Estimated by a model fitted to DFT

compound; symmetry; system; functional; remark; result
bixbyite Y2O3; -; Li_Y-Zr_Y complex; surrogate HSE06; shallow levels aren't counted; charge transition level (-1/-2) below the conduction band minimum 0.11 eV
β-Si3N4; -; empty N lattice site as a nearest neighbour of In occupying one Si site; ML-HSE06; shallow levels aren't counted; -1/-2 thermodynamic level below the CBM 1.87 eV
hexagonal La2O3; -; complex of carbon on the oxygen site and a nitrogen atom occupying an oxygen site; estimated HSE06; shallow levels aren't counted; charge transition level (-1/-3) below the conduction band minimum 1.38 eV
InGaZnO4; P2/m; vacancy left by a missing Zn atom and substitutional Ti on the Ga site on neighbouring sites, an ordered alloy; ML-estimated HSE06; shallow levels aren't counted; energy of the +1/-1 transition below the conduction band bottom 2.17 eV
ferroelectric orthorhombic HfO2; -; first-neighbour pair formed by Lu occupying one Hf site and Cu substituting for Hf; ML-predicted HSE06; shallow levels aren't counted; E_C − ε(0/-1) 5.12 eV
α-quartz SiO2; P3221; S on O's site next to interstitial vanadium (V, which isn't a vacancy); ML-HSE06; shallow levels aren't counted; (+1/0) thermodynamic transition level below the conduction band edge 2.42 eV